# Surrogate-model predictions for possibly hypothetical materials (not first-principles results)

- trigonal magnesium silver antimonide (MgAgSb) (P312), (11-20)-oriented surface: ML-r²SCAN work function Φ 4.27 eV
- Sc3CrC3 (Cmcm): ML-r²SCAN bare plasma frequency ωpl 2.03 eV
- monoclinic BaAgGa11 intermetallic (C2/m), (101)-oriented surface: an ML model of the study of adsorption in HSE06+D4 (starting from r²SCAN's structures) ΔE_ads of H (HSE06-D4) 0.05 eV
- V3Si on ZrO2: ML-r²SCAN (remark: a learned potential made the glass; this method failed a lab check) Φm,eff 4.01 eV
- tetragonal BeHgGe2As4 (I-4): ML-r²SCAN high-frequency dielectric constant ε∞ (r2SCAN) 15.4
- cubic cuprous oxide (Cu2O) (Pn-3m), C(O): ML-HSE (remark: further charges may be stable) acceptor ionization energy (0/−) 1.05 eV
- tetragonal calcium palladium oxide (CaPdO2) (P42/mmc): ML-r²SCAN, quasi-harmonic to first order mean linear thermal expansion coefficient at room temperature from r2SCAN 7.4 ×10⁻⁶ K⁻¹
- V (I4/mmm), dilute Al solute: ML-r²SCAN heat of solution ΔH_sol from the pure element -0.71 eV
- Fr2PtF2 (I4/mmm): ML-r²SCAN+rVV10 effective mass of holes 3.9 m_0
- trigonal Y4InSc3 intermetallic (P-3m1): ML-r²SCAN estimated E_gap 0.00 eV
- Ba3Si6O9N4 (P3): ML-r²SCAN effective mass of holes 6.2 m_0
- monoclinic K2Pd(CO3)2 (C2/m): ML-r²SCAN static dielectric constant 5.81
- orthorhombic zinc thallium fluoride (ZnTl2F4) (P212121): ML-r²SCAN+rVV10 effective mass of holes 2.45 m_0
- monoclinic Ba3B2Se6 (C2/c): ML-r²SCAN and r²SCAN+rVV10 high-frequency dielectric constant ε∞ 4.97
- orthorhombic aluminum iron niobium oxide (AlFeNb2O8) (Cmm2): ML-PBE0 estimated E_gap 4.14 eV
- amorphous ZnO/In2O3/Al2O3-doped SnO2 (13.3 mol% ZnO, 7.2 mol% In2O3 and 3.3 mol% Al2O3): ML-r²SCAN+rVV10 (remark: a learned potential made the glass) Young's modulus 125 GPa
- trigonal tin manganese telluride (SnMnTe3) (P-31m), neutral V(Sn), in the tin-rich limit: ML-r²SCAN energy of formation 1.23 eV
- C12H14Cl4N4O2Pt (P-1): ML-r²SCAN+rVV10 estimated E_gap 2.00 eV
- tetragonal HfNb2Ti intermetallic (P4/nmm), (001)-oriented surface: ML-RPBE N adsorption energy (RPBE) -2.94 eV
- LaHfSc2N4 (R3m), neutral N vacancy, N-rich: ML-r²SCAN energy of formation 3.99 eV
- cubic calcium iron titanium oxide (CaFe3Ti4O12) (Im-3), (310)-oriented surface, from the bulk band edges: ML-r²SCAN+U ionization energy 5.09 eV
- V3B2/CdS(10-10): ML-r²SCAN interface energy E_int 1.09 J/m^2
- cubic lanthanum zinc selenide (La8ZnSe7) (Fm-3m): ML-r²SCAN+rVV10 K0 71 GPa
- rhombohedral indium aluminum antimonide (InAlSb2) (R3m), (11-20)-oriented surface, from the bulk band edges: ML-HSE ionization energy 4.91 eV